Sr4Al5Cu13Ni2W2 (P-3m1) by ML-r2SCAN meta-GGA -> product of resistivity and electron mean free path along the most favourable axis 16.0 ×10⁻¹⁶ Ω m²
Rh5Ir4Cu (P4/mmm) by ML-r2SCAN meta-GGA -> product of resistivity and electron mean free path along the most favourable axis 4.56 ×10⁻¹⁶ Ω m²
Sc5NO4 (I4/m) by ML-r2SCAN meta-GGA -> product of resistivity and electron mean free path along the most favourable axis 8.0 ×10⁻¹⁶ Ω m²
Ti2Al3 (Fdd2) by ML-r2SCAN meta-GGA -> product of resistivity and electron mean free path along the most favourable axis 14.0 ×10⁻¹⁶ Ω m²
Ca2Au4GeAl3 (P-4m2) by ML-r2SCAN meta-GGA -> product of resistivity and electron mean free path along the most favourable axis 11.1 ×10⁻¹⁶ Ω m²
YAu2 (I4/mmm) by ML-r2SCAN meta-GGA -> product of resistivity and electron mean free path along the most favourable axis 14.6 ×10⁻¹⁶ Ω m²
La6PtSe2S3 (C2/m) by ML-r2SCAN meta-GGA -> product of resistivity and electron mean free path along the most favourable axis 28.4 ×10⁻¹⁶ Ω m²
Tm5Ir4Cu10 (R3) by ML-r2SCAN meta-GGA -> product of resistivity and electron mean free path along the most favourable axis 22.2 ×10⁻¹⁶ Ω m²
BaIn2GaSn (Imm2) by ML-r2SCAN meta-GGA -> product of resistivity and electron mean free path along the most favourable axis 17.7 ×10⁻¹⁶ Ω m²
Ti16Nb2CuSn4Ru (I4/mcm) by ML-r2SCAN meta-GGA -> product of resistivity and electron mean free path along the most favourable axis 18.1 ×10⁻¹⁶ Ω m²
Zr3NbPd2 (P4/mmm) by ML-r2SCAN meta-GGA -> product of resistivity and electron mean free path along the most favourable axis 9.0 ×10⁻¹⁶ Ω m²
Sr2CuZn8 (Immm) by ML-r2SCAN meta-GGA -> product of resistivity and electron mean free path along the most favourable axis 12.0 ×10⁻¹⁶ Ω m²